| formula | functional | remark | valence band offset E<sub>v</sub>(GaSb) − E<sub>v</sub>(In<sub>0.375</sub>Al<sub>0.625</sub>Sb) [eV] |
|---|---|---|---|
| GaSb–InAlSb (In content 37.5%) heterointerface on a (001) In<sub>0.5625</sub>Al<sub>0.4375</sub>As substrate | ML-HSE06 + SOC | this method failed a lab check | 0.15 |